ML-r²SCAN predicts that orthorhombic YZrPt5Pb (space group Cmcm, no. 63) has an interband ε2 (0.75 eV) of 37.

ML-r²SCAN predicts that trigonal AlZn2Ir4Ru4 (space group P-3m1, no. 164) has an interband ε2 (0.75 eV) of 61.

ML-r²SCAN gives orthorhombic CaAuMg4 (space group Cmcm, no. 63) an interband ε2 (0.75 eV) of 60.

ML-r²SCAN gives tetragonal TiCaSe (space group P4/nmm, no. 129) an interband ε2 (0.75 eV) of 15.

ML-r²SCAN predicts that Mn2VGe4Ir4PdRh4 (space group Pm) has an interband ε2 (0.75 eV) of 37.

ML-r²SCAN gives orthorhombic Sc6Rh2Mg (space group Immm, no. 71) an interband ε2 (0.75 eV) of 49.

ML-r²SCAN gives orthorhombic NbVCrNi8 (space group Pmma, no. 51) an interband ε2 (0.75 eV) of 55.

ML-r²SCAN gives hexagonal TmMg2Co11Ge10 (space group P6/mmm, no. 191) an interband ε2 (0.75 eV) of 43.

ML-r²SCAN predicts that orthorhombic VCr2Pd4Au (space group Pmmm, no. 47) has an interband ε2 (0.75 eV) of 48.

ML-r²SCAN gives tetragonal AgAuIn4 (space group P4/mmm, no. 123) an interband ε2 (0.75 eV) of 35.

ML-r²SCAN predicts that hexagonal Mn4ZnGaN2 (space group P-6m2, no. 187) has an interband ε2 (0.75 eV) of 42.

ML-r²SCAN gives Ba2Ru3GaGe4 (space group P-4m2) an interband ε2 (0.75 eV) of 31.

ML-r²SCAN predicts that orthorhombic Ho2Ir2Al (space group Immm, no. 71) has an interband ε2 (0.75 eV) of 43.

ML-r²SCAN predicts that tetragonal Ti4Co5Cu (space group P4/mmm, no. 123) has an interband ε2 (0.75 eV) of 31.

ML-r²SCAN predicts that hexagonal MgHfCu2 (space group P6_3/mmc, no. 194) has an interband ε2 (0.75 eV) of 37.

ML-r²SCAN predicts that monoclinic Mg2Au8Al (space group C2/m, no. 12) has an interband ε2 (0.75 eV) of 66.